crystal	symmetry	theory	ideal solar conversion efficiency of a 0.5 micron thick PV cell without phonon-assisted absorption [%]
PtP<sub>2</sub>S<sub>6</sub>	C2	ML-r2SCAN+rVV10 shifted to the HSE06 gap	17.0
KFeB<sub>4</sub>O<sub>6</sub>Cl<sub>3</sub>	P-1	ML-r2SCAN+U shifted to the HSE06 gap	0.0